Estimates from a network trained on simulations for materials that may not exist (not simulated directly)

With ML-r2SCAN, we obtain for Cu2AgGa8 intermetallic (C2/m) a modulus of elasticity in shear of 20.8 GPa.